{"formula": "In0.25Ga0.75As/Al0.6875Ga0.3125P heterostructure grown on GaP(001)", "xc": "ML-HSE06 + SOC", "remark": "this method failed a lab check", "VBM of the first layer relative to the second layer [eV]": 1.2}
{"formula": "hafnium-cobalt-boron amorphous alloy (68 at.% Hf, 21 at.% Co and 11 at.% B)", "xc": "ML-r2SCAN", "remark": "a learned potential made the glass; the modulus is about 15% above a fully relaxed glass's", "Young modulus [GPa]": 103}
{"formula": "Heusler AlVCo2", "case": "(110) surface plane", "xc": "ML-r2SCAN", "meta-GGA (r2SCAN) adsorption energy for *H [eV]": -0.9}
{"formula": "R-3 Mo3Te4(10-11) on P42/mnm TiO2(110)", "xc": "ML-r2SCAN+rVV10 with HSE06 band edges", "remark": "this method failed a lab check", "E_c − E_F at the interface [eV]": 0.6}
{"formula": "tetragonal In3ZnMg4", "sg": "P4/mmm", "xc": "ML-r2SCAN", "bulk elastic modulus [GPa]": 48}
{"formula": "tetragonal In4CuY5", "sg": "P4/mmm", "xc": "ML-r2SCAN", "plasma frequency [eV]": 3.3}
{"formula": "amorphous Si46Y45Al9 oxide", "xc": "an ML model of a learned potential", "ρ [g/cm³]": 3.7}
{"formula": "cubic Cu3Fe", "sg": "Pm-3m", "xc": "ML-r2SCAN", "direction-averaged coefficient of linear thermal expansion (CLTE) at 300 K [10⁻⁶/K]": 14}
{"formula": "perovskite neodymium scandate (100) grown on half-Heusler lithium zinc phosphide (110)", "xc": "ML-r2SCAN+rVV10", "remark": "this method failed a lab check", "ideal work of separation [J m⁻²]": 1.4}
{"formula": "monoclinic ThCaSb2O8", "sg": "C2", "xc": "ML-PBEsol", "E_f [eV/atom]": -2.4}
{"formula": "amorphous germanium-silicon-arsenic-selenium (6 at.% Ge, 4 at.% Si, 11 at.% As and 79 at.% Se)", "xc": "ML-r2SCAN+D3", "remark": "a learned potential made the glass", "formation energy per atom [eV/atom]": -0.1}
{"formula": "Au2Bi/AlGaN2(0001) interface", "xc": "ML-r2SCAN with HSE06 band edges", "remark": "this method failed a lab check", "E_c − E_F at the interface [eV]": 1.6}